# A fitted model's guesses for materials that may not exist (not calculations)

Formula	Method	Remark	n-type Schottky barrier [eV]
HfOs/F-terminated diamond(001) interface	ML-r2SCAN with HSE06 band edges	this method failed a lab check	0.7